ML estimates for real and hypothetical materials:

Q: What does ML-r²SCAN+rVV10 on a learned potential's paths give for zinc vacancy diffusion in tetragonal ZnSb₂Te₄ (#82) (ion charge: 2, path: the easiest)?
A: The migration barrier is 1.2 eV.

Q: What does ML-r²SCAN on a learned potential's paths give for In migration by the interstitial mechanism in AuIn2 (Fm-3m) (path: the easiest)?
A: The migration barrier is 0.4 eV.

Task: estimate the ML-r²SCAN on a learned potential's paths result for germanium vacancy diffusion in monoclinic Sc₃Al₂Ge₄ (#12) (path: the easiest).
Answer: migration barrier 0.6 eV

Q: What does ML-r²SCAN+U on a learned potential's paths give for zinc vacancy diffusion in hexagonal Zn₂Mo₃O₈ (#186) (ion charge: 2, path: the easiest)?
A: The migration barrier is 0.9 eV.

Q: What does ML-r²SCAN on a learned potential's paths give for arsenic vacancy diffusion in tetragonal Ge₂BAs (#122) (path: the easiest)?
A: The migration barrier is 2.4 eV.

Q: What does ML-r²SCAN on a learned potential's paths give for silicon vacancy diffusion in orthorhombic ordered TaGe₀.₅Si₁.₅ (#20) (path: the easiest)?
A: The migration barrier is 0.6 eV.

Q: What does ML-r²SCAN on a learned potential's paths give for nitrogen vacancy diffusion in cubic Hf₇WN₈ (#225) (path: the easiest)?
A: The migration barrier is 3.0 eV.

Task: estimate the ML-r²SCAN on a learned potential's paths result for iron vacancy diffusion in hexagonal WFe₇ (#187) (path: the easiest).
Answer: migration barrier 0.8 eV

Q: What does ML-r²SCAN on a learned potential's paths give for silver vacancy diffusion in triclinic Y₂Ag₄GeO₇ (#1) (ion charge: 1, path: the easiest)?
A: The migration barrier is 0.3 eV.

Task: estimate the ML-HSE06 on a learned potential's paths result for fluorine interstitial migration in trigonal CsAgTcF₆ (#163) (ion charge: -1, path: the easiest).
Answer: migration barrier 0.4 eV

Task: estimate the ML-r²SCAN on a learned potential's paths result for phosphorus vacancy diffusion in cubic Zn₃P₂ (#206) (ion charge: -3, path: the easiest).
Answer: migration barrier 1.1 eV

Q: What does ML-HSE06 on a learned potential's paths give for fluorine vacancy diffusion in rhombohedral K₄NaAl₆AgF₂₄ (#166) (ion charge: 2, path: the easiest)?
A: The migration barrier is 0.5 eV.

Q: What does ML-r²SCAN on a learned potential's paths give for nitrogen vacancy diffusion in hexagonal Co₃N (#182) (path: the easiest)?
A: The migration barrier is 1.6 eV.

Task: estimate the ML-HSE06 on a learned potential's paths result for zinc interstitial migration in tetragonal ZnSnP₂ (#122) (ion charge: 2, path: the easiest).
Answer: migration barrier 0.6 eV

Q: What does ML-r²SCAN+rVV10 on a learned potential's paths give for Y migration by the vacancy mechanism in Na3Y3ZrS8 (R-3m) (charge: 2, path: the easiest)?
A: The migration barrier is 1.6 eV.

Q: What does ML-HSE06 on a learned potential's paths give for magnesium vacancy diffusion in tetragonal inverse spinel Mg₂SnO₄ (ion charge: 2, path: the easiest)?
A: The migration barrier is 0.8 eV.